Q: What does ML-HSE06 hybrid DFT give for C10H10CdF2N4 (space group P-1)?
A: The estimated VBM–CBM gap is 4.36 eV.